{"formula": "Mg6Ca3HOF17", "sg": "R3, no. 146", "xc": "ML-G0W0 with spin-orbit coupling", "estimated VBM–CBM gap [eV]": 9.69}
{"formula": "TiO5Se", "sg": "Pbcm, no. 57", "xc": "ML-HSE06 hybrid DFT", "estimated VBM–CBM gap [eV]": 4.09}
{"formula": "Al2VBr8", "sg": "C2/c", "xc": "ML-HSE06 hybrid DFT", "estimated VBM–CBM gap [eV]": 4.25}
{"formula": "Mo2ZnMgN4", "sg": "P2/c, no. 13", "xc": "ML-HSE06 hybrid DFT", "estimated VBM–CBM gap [eV]": 1.17}